formula	symmetry	functional	reflectance in the transparent region below the gap
Zn2O3	R-3, no. 148	ML-r²SCAN	0.112
F3P4	Fdd2, no. 43	ML-HSE06	0.108